A machine-learned model estimated all of the following values to approximate the stated functional; they are not calculations or measurements. Some random noise has been added.

Note that the ML-r2SCAN interfacial work of separation (both surfaces relaxed, impurity retained by the one that binds it more strongly) for the Mo(110)/La2SiO5(100) (X1 oxyorthosilicate structure) interface after the addition of S at a dose of 8.6e14 cm^-2 (remark: not checked against measurements) is 0.46 J/m².
When Ru(0001) deposited over S impurities at 2.3e14 cm⁻² on fluorite-type CdF2(111) (remark: not checked against measurements) is treated with ML-r2SCAN, the relaxed adhesion energy (work per area to split the interface, minimized over which surface keeps the impurity) is 0.3 J/m².
We report the ML-r2SCAN film-substrate work of separation (including relaxation, with the impurity remaining on the surface where it is more stable) for an overlayer of Pd(001) on InTaO4(-111) (wolframite structure) with 2.1 atoms of Cr per square nanometre at the buried interface (remark: not checked against measurements) as about 0.8 J/m2.
Result for the NiAl(110)-on-N-ended ε-TaN-type TaN(11-21) interface carrying 1/2 ML of Al (remark: not checked against measurements), ML-r2SCAN level, relaxed separation energy per unit area: 2.2 J/m2.
Based on ML-r2SCAN, the relaxed work of separation (impurity left on the energetically preferred surface) for Cu(001) on RuB2(110) (ruthenium diboride structure) with 6.8e14 atoms/cm² of F between them (remark: not checked against measurements) is estimated at about 0.62 J/m².
For a film of Cu(111) on MoO2(100) (tugarinovite structure) with 8.5 atoms/nm² of Cl at the interface (remark: not checked against measurements), we find the ML-r2SCAN relaxed interfacial work of separation to be 0.64 J/m2.
For reference, the ML-r2SCAN relaxed separation work for the Ti(0001)/Ga-ended Ti2GaC(0001) (211 MAX structure) interface after the addition of N at a coverage of 0.43 ML (remark: not checked against measurements) is 3.2 J/m².
For an interface holding 1.2e15 atoms/cm² of Si between RuAl(110) and LaScO3(001) (orthorhombic perovskite structure) (remark: this method failed a lab check: a work of adhesion's change between two substrates), the ML-r2SCAN+rVV10 interfacial work of separation (both surfaces relaxed, impurity retained by the one that binds it more strongly) is 2.3 J/m2.
